Wherever a method is named below, the value is a machine-learned estimate of what it would give, not a calculation or measurement. Some random noise has been added.

We report the estimated r2SCAN segregation energy (final minus initial energy as the dopant leaves the semiconductor interior for the best interface site) for an interface between ErSi and Ge(110) containing substitutional Ga on the Ge site (remark: an idealized interface) as -0.3 eV.
The dopant segregation energy obtained with estimated r2SCAN for the B-on-Ge substitution at the plane of contact between HfSi (FeB type) and Ge(110) (remark: an idealized interface) is -1.24 eV.
For a substitutional Mg atom where YSi meets Ge(001) (remark: an idealized interface), the estimated r2SCAN segregation energy (dopant energy at the best interface site minus that inside the semiconductor) is -1.8 eV.
Result for substitutional In on the Ge site at the interface of Ge(001) with an overlayer of ZrGe (FeB type) (remark: an idealized interface), estimated r2SCAN level, bulk-to-interface segregation energy: -0.9 eV.
The interfacial segregation energy (energy at the preferred interface site, taking the semiconductor interior as zero) for a single Be atom replacing Si placed at the amorphous SiO2-on-SiGe3(001) interface (remark: an idealized interface; a learned potential made the glass), according to estimated r2SCAN, is about -1.1 eV.
For a system consisting of substitutional S on the Ge site at an interface site in the Ca2In/Ge(110) stack (remark: an idealized interface), the estimated r2SCAN interfacial segregation energy is about -3.6 eV.
For Pd at an interstitial site at the Si(111) face beneath a layer of TiB2 (remark: an idealized interface), we find the estimated r2SCAN interfacial segregation energy (energy at the preferred interface site, taking the semiconductor interior as zero) to be -1.5 eV.
The value we adopt for the estimated r2SCAN segregation energy per dopant atom of substitutional Sb on the Si site at the plane of contact between Ti2Ga3 (relaxed from COD 1522704) and Si(001) (remark: an idealized interface) is -0.65 eV.
We consider interstitial Pd at an interface site in the TaC/Si(001) stack (remark: an idealized interface), for which the estimated r2SCAN energy of segregation (dopant at the optimal interface site minus dopant in the semiconductor) is -1.9 eV.
For a single Al interstitial at the plane of contact between Er2Pt (relaxed from COD 1524412) and SiGe(110) (remark: an idealized interface), the estimated r2SCAN interfacial segregation energy is about -2.5 eV.
We report the estimated r2SCAN interface segregation energy (referenced to the dopant inside the semiconductor, negative if the best interface site attracts it) for substitutional P at the boundary between Si(001) and a film of Nb3Ge (remark: an idealized interface) as about -0.81 eV.
With estimated r2SCAN, the interface segregation energy for an extra Nb atom between lattice sites placed at the Tl-on-SiGe(110) interface (remark: an idealized interface) is about -1.7 eV.
Here the segregation energy (final minus initial energy as the dopant leaves the semiconductor interior for the best interface site) for an extra Li atom between lattice sites in the interfacial region of PdGe (MnP type)/Ge(001) (remark: an idealized interface) is given by estimated r2SCAN as about -1.1 eV.
Estimated r2SCAN predicts the best-site segregation energy (interface minus semiconductor interior) for the Mg_Si substitutional defect at the interface that SiGe(001) forms with amorphous Hf0.9Si0.1O1.45N0.36 (remark: an idealized interface; a learned potential made the glass) to be 0.1 eV.
Method: estimated r2SCAN; property: dopant segregation energy (best interface site relative to the semiconductor interior, negative if the interface is preferred); structure: substitutional P at the interface of Lu (hcp) on SiGe(001) (remark: an idealized interface); value: -2.1 eV.
